Estimates, from a fitted model

Columns: ML-estimated fusion temperature [K]; ML-estimated Debye temperature θ_D [kelvins]; ML-estimated maximum zone-centre phonon frequency [cm⁻¹]; ML-estimated bulk modulus K [gigapascals]; ML-estimated average atomic volume [Å³]
Ga6 Ta7, 1928, 346, 307, 190, 16.24
Ga1 Li3 P2, 1354, 503, 427, 48.7, 16.35
Na6MnSb2Br6Cl8, 614, 172, 268, 18.9, 28.0
Se3 Tb2 (space group Fddd), 1925, 231, 207, 61, 27.1
SnPtCr, 1397, 231, 202, 118, 19.43
Cl2Zn17, 776, 276, 242, 62, 16.89
Cd2 Sn1, 522, 176, 109, 45.9, 25.5
FePtAs, 1185, 227, 249, 160, 14.67
Au5 Gd1, 1447, 169, 165, 124, 19.26
Ge1 Zn2, 789, 321, 188, 71, 17.98
Pb9 Pr26 Ru8, 1203, 162, 173, 54, 28.6
Cs1 F4 In1, 1141, 242, 514, 36.1, 18.09
AgI(PSe3)2, 728, 156, 473, 22.2, 26.7
F6 La1 Rb3, 1217, 221, 391, 29.8, 21.9
C2 Lu1 Mn1, 2207, 486, 849, 174, 11.41
In2 S6 Si1 Zn1, 1312, 266, 565, 41.7, 22.5
Cs1 O2 Tm1, 2003, 301, 482, 87, 18.00
As1 I4 Tl1, 534, 104, 189, 13.6, 38.9
Co1 Nb3, 1850, 399, 303, 206, 16.14
Cu4 H4 Rh1, 793, 336, 1087, 98, 8.54
Zr0.94V0.06Cl2.87, 775, 199, 377, 17.0, 27.1
Er1 I6 Na3, 829, 127, 180, 12.8, 38.6
La1 V1, 1209, 171, 197, 49.3, 25.2
AsPbS3, 830, 188, 401, 30.7, 23.8